Surrogate-model predictions for known or invented materials.

formula, symmetry, system, functional, result
monoclinic V2TiO7, "P2_1/c, no. 14", at 300 K, ML-r²SCAN, lattice thermal conductivity without isotope scattering 1.8 W m⁻¹ K⁻¹
monoclinic CuSO4, "P2_1/m, no. 11", at 300 K, ML-r²SCAN+U, lattice thermal conductivity without isotope scattering 2.4 W m⁻¹ K⁻¹
monoclinic V3NbTi4Gd4O24, "P2_1/c, no. 14", -, ML-r²SCAN, "average LTC at room temperature excluding isotope scattering, from r2SCAN Boltzmann transport calculations 2.0 W m⁻¹ K⁻¹"
rhombohedral MnMgF6, "R-3, no. 148", at 300 K, ML-r²SCAN+U, lattice thermal conductivity without isotope scattering 8 W m⁻¹ K⁻¹